Approximate values: calculated results with some random noise added.

This section concerns Ti migration by the vacancy mechanism in Mo (Im-3m, bcc, on Mo's site, paired with a vacancy of Mo), whose vacancy formation energy in approximate r²SCAN is 3.32 eV.
For the C–vacancy complex (C_Si–V_O) in alpha-quartz silicon dioxide (remark: C_Si–v_O(+2) may not be converged), the approximate r²SCAN metastable transition level above valence band (+2/+1) is 3.6 eV.
The segregation energy (from the interior of Ge) obtained with approximate r²SCAN for nitrogen occupying Ge or Si lattice sites at the interface of germanium on (110)-oriented silicon (1.59×10¹⁴ per cm²) (remark: another sort of site lies lower) is -0.56 eV.
Using approximate r2SCAN+rVV10 with HSE06 band edges, we find that the valence offset (film less substrate) for LaAlO3 (110) (Pm-3m) with a CaF2 (110) (Fm-3m) overlayer is -2.90 eV.
The work of separation obtained with approximate r2SCAN+rVV10 for a WSe2 (0001) (P63/mmc)/LaGaO3 (110) (Pnma) stack is about 0.8 J/m².
Property: transition level below conduction band (0/-2); system: the Si–Zr complex (Si_Al–Zr_Al) in α-aluminium oxide (R-3c); approximate HSE06 value: 0.55 eV.
Our approximate r2SCAN+rVV10 estimate of the work of separation for a Ba3W2O9 (11-23) (R-3c)/Sc2Si2O7 (110) (C2/m) stack is about 1.01 J/m².
Density functional theory with approximate HSE06 puts the metastable transition level below conduction band (0/-1) for the Mg–vacancy complex (Mg_Si–V_N) in β-silicon nitride at about 4.9 eV.
Density functional theory with approximate HSE06 puts the binding energy (positive if they attract) (Fermi level at mid-gap) for the B–Cl complex (B_C–Cl_C) in 4H-silicon carbide at 1.48 eV.
For the valence offset (film less substrate) for InTaO4 (11-1) (P2/c) with a Ba3Nb2O8 (01-12) (R-3m) overlayer, the approximate r2SCAN+rVV10 with HSE06 band edges value is 0.08 eV.
